Formula  Method  Remark  Work of separation (WoS) [J/m²]
Fm-3m TiN(100) on P-3m1 SrMg2N2(10-11)  ML-r2SCAN+rVV10  this method failed a lab check  1.05
Nb₃Si(100) (P4₂/n)/CuBS₂(101) (I-42d) interface  ML-r2SCAN+rVV10  this method failed a lab check  2.69
R-3m Sr2NBr(0001) on P-3m1 CaMg2N2(0001)  ML-r2SCAN+rVV10  this method failed a lab check  0.22
ZrIr₃(111) (Pm-3m)/ScSe(0001) (R3m) interface  ML-r2SCAN+rVV10  this method failed a lab check  4.14
DyNiSb(100) (F-43m)/YF₃(010) (Pnma) interface  ML-r2SCAN+rVV10  this method failed a lab check  0.71
IrO₂(101) (P4₂/mnm)/PbS(100) (Fm-3m) interface, coincidence cell 2  ML-r2SCAN+rVV10  this method failed a lab check  1.21
R-3m PdCoO2(01-12) on I41/a HfSnO4(112)  ML-r2SCAN+rVV10  this method failed a lab check  1.71
CsH(100) (Fm-3m)/WP₂(010) (Cmc2₁) interface  ML-r2SCAN+rVV10  this method failed a lab check  0.40
Cu₂SiS₃(010) (Cc)/ZnO(0001)A (P6₃mc) interface  ML-r2SCAN+rVV10  this method failed a lab check  1.62
WP₂(010) (Cmc2₁)/CdSe(10-10) (P6₃mc) interface  ML-r2SCAN+rVV10  this method failed a lab check  0.56
PtSe₂(0001) (P-3m1)/ScAl₃C₃(0001) (P6₃/mmc) interface  ML-r2SCAN+rVV10  this method failed a lab check  1.16
TiGe₂(111) (Fddd)/WC(10-10) (P-6m2) interface  ML-r2SCAN+rVV10  this method failed a lab check  2.64
Pca21 HfO2(110) on R-3m CaCN2(11-20)  ML-r2SCAN+rVV10  this method failed a lab check  1.76
ScAlN₂(010) (Pmc2₁) [wurtzite (10-10)]/BiGaO₃(100) (Pcca) interface, coincidence cell 3  ML-r2SCAN+rVV10  this method failed a lab check  2.21
YMg(110) (Pm-3m)/ScNi₂(111) (Fd-3m) interface  ML-r2SCAN+rVV10  this method failed a lab check  3.18
Si(100) (Fd-3m)/Pd₅B₂(100) (C2/c) interface  ML-r2SCAN+rVV10  this method failed a lab check  3.19
I-42m Cu2HgSiTe4(110) on R-3c AlF3(10-14), fit 3  ML-r2SCAN+rVV10  this method failed a lab check  0.38
Ag₂GeO₃(001) (P2₁2₁2₁)/LiF(100) (Fm-3m) interface, coincidence cell 2  ML-r2SCAN+rVV10  this method failed a lab check  0.60
Y₆WO₁₂(11-20) (R-3)/Rb₂S(111) (Fm-3m) interface  ML-r2SCAN+rVV10  this method failed a lab check  1.02
CoSn(10-10) (P6/mmm)/BeTe(100) (F-43m) interface  ML-r2SCAN+rVV10  this method failed a lab check  1.57
Pt₂Si₃(0001) (P6₃/mmc)/SiC(110) (F-43m) interface  ML-r2SCAN+rVV10  this method failed a lab check  2.97
HgI₂(001) (P4₂/nmc)/Al₄C₃(0001) (R-3m) interface  ML-r2SCAN+rVV10  this method failed a lab check  0.26
Tm(0001) (P6₃/mmc)/Zr₂InN(0001) (P6₃/mmc) interface  ML-r2SCAN+rVV10  this method failed a lab check  3.26
BaHI(001) (P4/nmm)/ThNiSn(110) (F-43m) interface, coincidence cell 3  ML-r2SCAN+rVV10  this method failed a lab check  0.54
Cu₂GeS₃(010) (Cc)/BaBiO₃(10-1) (C2/m) interface  ML-r2SCAN+rVV10  this method failed a lab check  1.26
TaN(10-10) (P-6m2)/As(0001) (R-3m) interface, coincidence cell 2  ML-r2SCAN+rVV10  this method failed a lab check  0.50
TiAl(001) (P4/mmm)/Si(100) (Fd-3m) interface  ML-r2SCAN+rVV10  this method failed a lab check  4.04
Sr₂Nb₅O₉(001) (P4/mmm)/C(110) (Fd-3m) interface  ML-r2SCAN+rVV10  this method failed a lab check  2.41
Fm-3m Ni(100) on R-3c Ti2O3(0001)  ML-r2SCAN+rVV10  this method failed a lab check  2.91
P63/m Si3N4(11-20) on Pnma Ni2Si(001)  ML-r2SCAN+rVV10  this method failed a lab check  2.98
ZrB₂(0001) (P6/mmm)/ZrSiS(001) (P4/nmm) interface  ML-r2SCAN+rVV10  this method failed a lab check  2.79
W₂C(101) (Pbcn)/ZrSe₃(001) (P2₁/m) interface  ML-r2SCAN+rVV10  this method failed a lab check  2.32